Approximate values: calculated results with some random noise added.

For reference, the approximate r²SCAN (VASP, unrelaxed, k points: 2) dopant segregation energy referenced to the bulk for S_Si in the film at the a-Ti0.50Si0.50/Si interface (sample 1, site 1, neighbors: 4 Ti, 1 Si) is about -2.28 eV.
At the approximate r²SCAN (VASP, unrelaxed) level, the dopant segregation energy referenced to the bulk for P for Si in plane 5 (site 3, with 1 Ge and 3 Si as neighbours) at a contact of amorphous Ti0.50(Si,Ge)0.50 on Si0.5Ge0.5, wide sample 3 is -0.6 eV.
The approximate HSE06 + SOC value of the dopant segregation energy referenced to the bulk for As_Si in the film at the a-Ti0.50Si0.50/Si interface (sample 1, site 8, neighbors: 7 Ti, 1 Si) is about -1.2 eV.
For B for Ge in plane 1 (site 1, with 1 Ti and 4 Ge as neighbours) at a contact of amorphous Ti0.50Ge0.50 on Ge, sample 1, the dopant segregation energy referenced to the bulk expected from approximate HSE06 + SOC is 0.12 eV.
Our approximate HSE06 + SOC estimate of the dopant segregation energy referenced to the bulk for the B-for-Ge substitution at plane 5, site 3 (1 Ge + 3 Si coordination) in a-Ti0.50(Si,Ge)0.50-on-Si0.5Ge0.5 contact sample 4 is -0.65 eV.
Here the dopant segregation energy referenced to the bulk for B substituting for Si in atomic layer 2 (site 4, coordinated by 1 Ni, 2 Ge and 2 Si) in sample 4 of an amorphous Ni0.50(Si,Ge)0.50 contact on Si0.5Ge0.5 is given by approximate r²SCAN (VASP, relaxed) as 0.28 eV.
Result for a-Ti0.50Si0.50/Si (contact sample 22, dopant: Ga_Si, plane 2, site 3, NN: 4 Si), approximate r²SCAN (VASP, relaxed) level, dopant segregation energy referenced to the bulk: -0.48 eV.
We consider B_Si in the film at the a-Ti0.50Si0.50/Si interface (sample 17, site 10, neighbors: 6 Ti, 1 Si), for which the approximate r²SCAN (Ansatz, on VASP's structure) dopant segregation energy referenced to the bulk is -0.84 eV.
The table lists the approximate HSE06 + SOC dopant segregation energy referenced to the bulk for sample 1 of the interface between amorphous Ti0.62(Si,Ge)0.38 and the underlying Si0.5Ge0.5 with P-for-Ge substitution in the film (site 7, adjacent to 8 Ti and 1 Si) as about -2.0 eV.
For the dopant segregation energy referenced to the bulk for the Se dopant occupying Si site 2 in plane 2 of an amorphous Ti0.50Si0.50 contact to Si (1 Ti and 4 Si nearest neighbors, sample 3), the approximate HSE06 + SOC value is about -0.89 eV.
